Output of a DFT surrogate (not calculations)

[ML-r²SCAN] a-HfO2/crystalline TaZrN2 interface (remark: a learned potential made the glass; this method failed a lab check): effective work function of the metal on the dielectric = 4.29 eV
[ML-r²SCAN] a-ZrO2/crystalline W3ZrN4 interface, interfacial oxygen 7 nm⁻² (remark: a learned potential made the glass; this method failed a lab check): effective work function of the metal on the dielectric = 4.69 eV
[ML-r²SCAN] a-SiO2/Bi3Si interface (remark: a learned potential made the glass; this method failed a lab check): effective work function of the metal on the dielectric = 4.03 eV
[ML-r²SCAN] a-HfO2/crystalline MoPd interface, interfacial oxygen 2 nm⁻² (remark: a learned potential made the glass; this method failed a lab check): effective work function of the metal on the dielectric = 4.57 eV
[ML-r²SCAN] a-SiO2/Ni3Mn interface (remark: a learned potential made the glass; this method failed a lab check): effective work function of the metal on the dielectric = 4.29 eV
[ML-r²SCAN] a-ZrO2/crystalline AlNbN2 interface (remark: a learned potential made the glass; this method failed a lab check): effective work function of the metal on the dielectric = 3.85 eV
[ML-r²SCAN] a-HfSiO4/Rh3Ba interface (remark: a learned potential made the glass; this method failed a lab check): effective work function of the metal on the dielectric = 3.75 eV
[ML-r²SCAN] crystalline Ti3TaC4 on amorphous HfO2 (remark: a learned potential made the glass; this method failed a lab check): effective work function of the metal on the dielectric = 4.39 eV